{"compound": "SrMgGeO₄", "space_group": "Pnma, no. 62", "method": "ML-r²SCAN", "C11 [GPa]": 148}
{"compound": "Ti₂CuMg₃", "space_group": "P6₃/mmc, no. 194", "method": "ML-r²SCAN", "absolute DOS spin polarization at E_F [%]": 14}